NaSmSiGeTe<sub>5</sub> (R3, rhombohedral) / ML-HSE06+D3 / high-frequency relative permittivity 8.7
amorphous Si64B30Na6 oxide / ML-r²SCAN+rVV10 (remark: a learned potential made the glass) / ΔE<sub>f</sub> -2.83 eV atom⁻¹
La<sub>2</sub>Sc<sub>2</sub>Mg<sub>15</sub> (R-3m, rhombohedral) / ML-r2SCAN / bulk modulus B 41.3 GPa
Ca<sub>3</sub>IrN<sub>3</sub> (P6<sub>3</sub>/m, hexagonal), (10-10) surface plane / ML-r2SCAN / surface energy 0.89 J m-2
Ti2GeO6 (I41/amd) / ML-HSE06 / high-frequency relative permittivity 4.69
HfMn on amorphous HfSiO4 / ML-r2SCAN (remark: a learned potential made the glass; this method failed a lab check) / effective work function of the metal on the dielectric 3.92 eV
YbIrZn<sub>5</sub> (P4/mmm, tetragonal) / ML-r2SCAN / formation energy from the elements -0.34 eV atom⁻¹
amorphous SiO<sub>2</sub>/HfO<sub>2</sub> interface modified by an oxide layer of 50 at.% V and 50 at.% Ta on a cation basis / ML-r2SCAN (remark: a learned potential made the glass; this method failed a lab check; the HfO2 is largely crystalline) / ΔV<sub>T</sub> -0.289 V
SrAl<sub>2</sub>Ge<sub>2</sub>O<sub>8</sub> (P-3, trigonal) / ML-r2SCAN / high-frequency relative permittivity 2.62
Sr<sub>6</sub>As<sub>2</sub>VO (P2<sub>1</sub>/c, monoclinic) / ML-r²SCAN+rVV10 / bare plasma frequency ω<sub>pl</sub> 0.81 eV
HfO<sub>2</sub> with a Zr<sub>3</sub>Y metal gate / ML-r2SCAN (remark: a learned potential made the glass; this method failed a lab check) / effective work function of the metal on the dielectric 3.36 eV
IrOsSbTeS2 (Pca21) / ML-r²SCAN+rVV10 / modulus of rigidity (G) 111 GPa